Machine-learning estimates for possibly hypothetical materials

compound; space group; functional; result
U3Cu4Ge4; Immm, #71; ML-r²SCAN, quasi-harmonic to first order; mean linear thermal expansion at 300 K by r2SCAN 13 10⁻⁶/K
Nb3Ge2; P4/mbm, #127; ML-r²SCAN, quasi-harmonic to first order; mean linear thermal expansion at 300 K by r2SCAN 8 10⁻⁶/K
CeCo2Si4; Immm; ML-r²SCAN, quasi-harmonic to first order; mean linear thermal expansion at 300 K by r2SCAN 9 10⁻⁶/K
MgZnTe2; R3m, #160; ML-r²SCAN+rVV10; mean linear thermal expansion at 300 K 6 ppm/K